Estimates, from a fitted model

Columns: ML-estimated hardness [GPa]; ML-estimated thermal conductivity κ [W/(m K)]
NbSiAu is 6.9 10.9
La2V2Sn is 3.31 2.20
MnNb4Pt is 8.4 8.1
SmAg2Sn2 is 1.76 25.9
Sm2MgPd2 is 3.40 12.4
HoCu4Pd is 5.2 47.2
NdCo3Si is 7.2 11.2
LaTe0.08P0.92O4 is 5.8 3.80
EuGdTlSe3 is 1.55 0.93
KBr0.8Cl0.2 is 0.079 2.81
Ag2Te0.9S0.1 is 0.367 0.240
Ti4FeGePtN3 is 8.4 8.0
RbHoNb2O7 is 6.1 1.12
Zn0.06Ca0.94F2 is 1.92 5.5
Ni3C5 is 14.0 24.7
Bi1.58Sb0.42Pt (Pa-3) is 5.1 2.26
LuBeMnAlO6 (P21/c) is 15.0 3.48
Pt0.3Bi0.7Sb0.57Te1.35 is 1.21 0.72
Sc0.94Tb0.06B2 is 17.4 67
Ti2Al0.86Sn0.14C is 5.3 33.3
VCrCoIr is 4.77 29.6
Pd1.04Pt1.96 is 0.75 67
Mn2.66Rh5B1.96Si0.04 is 6.0 14.0
CuPH3O5 is 3.72 2.91